Surrogate-model predictions for materials that may not exist (not simulated directly):

Sr2PtAg3Ga4 (P-4m2) by ML-r2SCAN meta-GGA => Young's modulus E 56 GPa
melt-quenched amorphous Te12Se88 by ML-r2SCAN+rVV10 (remark: a learned potential made the glass) => mean bond length 2.426 angstrom
K4BeZn3P4 (#4) by ML-r2SCAN+rVV10 => valence-band separation Ev1 − Ev2 0.004 eV
RbScZr2O6 (#162), neutral O-site vacancy (V_O), O-rich by ML-r2SCAN meta-GGA => change in net magnetisation -0.01 μB